# A fitted model's guesses for possibly hypothetical materials

crystal	symmetry	functional	result
V2NbWS8	Pmm2	ML-r2SCAN+rVV10	universal anisotropic index 6.9
CaAsB3O7	Cmme	ML-r2SCAN+U	max. phonon frequency 1392 cm^-1